Rh (111)/1L PdS2 contact | ML-r2SCAN+rVV10 | unrelaxed W_sep 2.08 J/m²